Machine-learning estimates, not calculations

compound, symmetry, case, theory, remark, result
HfO2, "Pca2_1, No. 29", defect pair of carbon at the oxygen position and vanadium in an interstitial position, estimated HSE06, shallow levels aren't counted, transition level ε(0/+) measured from the VBM 3.45 eV
wurtzite AlN, P63mc, N on Al's site next to Se on N's site, ML-estimated HSE06, shallow levels aren't counted, transition level ε(2+/3+) measured from the VBM 0.54 eV
4H-SiC, -, Ca_Si–v_C complex, ML-predicted HSE06, shallow levels aren't counted, transition level ε(-/0) measured from the VBM 2.32 eV
beta-Ga2O3, C2/m, Si on Ga's site next to W on Ga's site, ML-HSE06, shallow levels aren't counted, transition level ε(3+/4+) measured from the VBM 1.56 eV